| Formula | Method | Remark | p-type SBH [eV] |
|---|---|---|---|
| orthorhombic BaNb2O6(001) contacted by hexagonal CuS(0001) | ML-r²SCAN+rVV10 with HSE06 band edges | this method failed a lab check | 3.75 |
| hexagonal InGaO3(10-10) contacted by hexagonal Tc(10-11) | ML-r²SCAN+rVV10 with HSE06 band edges | this method failed a lab check | 3.20 |
| rhombohedral BaSnF6(10-10) contacted by fluorite-type PrH2(110) | ML-r²SCAN+rVV10 with HSE06 band edges | this method failed a lab check; 4f levels left out | 7.15 |
| tetragonal Bi2O2Se(101) contacted by CsCl-type TmTl(110) | ML-r²SCAN+rVV10 with HSE06 band edges | this method failed a lab check; 4f levels left out | 1.58 |
| cubic BaS(100) contacted by hexagonal Co(0001) | ML-r²SCAN+rVV10 with HSE06 band edges | this method failed a lab check | 2.57 |
| P41212 Ti5Si4(001) on I4/mmm SnF4(001) | ML-r²SCAN+rVV10 with HSE06 band edges | this method failed a lab check | 5.51 |
| trigonal BaMg2Sb2(0001) contacted by fcc Co(111) | ML-r²SCAN+rVV10 with HSE06 band edges | this method failed a lab check | 0.95 |
| tetragonal Ba2OTe(001) contacted by hexagonal Zr(10-10) | ML-r²SCAN+rVV10 with HSE06 band edges | this method failed a lab check | 2.35 |
| rock-salt PbPo(111) contacted by hexagonal Ti(10-10) | ML-r²SCAN+rVV10 with HSE06 band edges | this method failed a lab check | 0.46 |
| P63/mmc Hf(0001) on F-43m CdS(110) | ML-r²SCAN+rVV10 with HSE06 band edges | this method failed a lab check | 2.26 |
| tetragonal Cu2S(101) contacted by tetragonal TiAl(001) | ML-r²SCAN+rVV10 with HSE06 band edges | this method failed a lab check | 0.95 |
| trigonal ZrSe2(0001) contacted by TiSi2(001) [Cmcm] | ML-r²SCAN+rVV10 with HSE06 band edges | this method failed a lab check | 0.69 |
| rhombohedral Al2O3(11-23) contacted by rhombohedral Bi3Se4(0001) | ML-r²SCAN+rVV10 with HSE06 band edges | this method failed a lab check | 2.68 |
| monoclinic AlNbO4(001) contacted by CsCl-type HoHg(110), coincidence cell 2 | ML-r²SCAN+rVV10 with HSE06 band edges | this method failed a lab check; 4f levels left out | 4.80 |
| trigonal Li2ZrF6(10-11) contacted by cubic RuAl(110) | ML-r²SCAN+rVV10 with HSE06 band edges | this method failed a lab check | 7.10 |
| Fm-3m TiN(100) on P3m1 CuScS2(11-20) | ML-r²SCAN+rVV10 with HSE06 band edges | this method failed a lab check | 1.35 |
| P4/mbm Mo3B2(201) on P63mc InN(10-10) | ML-r²SCAN+rVV10 with HSE06 band edges | this method failed a lab check | 1.45 |
| tetragonal Pb2ZrTiO6(100) [perovskite (110)] contacted by tetragonal CuAl2(101) | ML-r²SCAN+rVV10 with HSE06 band edges | this method failed a lab check | 2.90 |
| orthorhombic CaTiO3(010) contacted by fcc Pd(100) | ML-r²SCAN+rVV10 with HSE06 band edges | this method failed a lab check | 2.93 |
| hexagonal Al5C3N(0001) contacted by tetragonal MoSi2(001) | ML-r²SCAN+rVV10 with HSE06 band edges | this method failed a lab check | 1.59 |
| β-TeO3(0001) contacted by cubic ScAl3(111) | ML-r²SCAN+rVV10 with HSE06 band edges | this method failed a lab check | 3.41 |
| triclinic In4Sn3O12(01-1) contacted by orthorhombic Hf3AlN(021) | ML-r²SCAN+rVV10 with HSE06 band edges | this method failed a lab check | 3.52 |
| rhombohedral RbNdO2(0001) contacted by bcc Nb(111) | ML-r²SCAN+rVV10 with HSE06 band edges | this method failed a lab check; 4f levels left out | 0.71 |
| orthorhombic ScAlN2(110) [wurtzite (10-10)] contacted by CsCl-type TmTl(100) | ML-r²SCAN+rVV10 with HSE06 band edges | this method failed a lab check; 4f levels left out | 3.00 |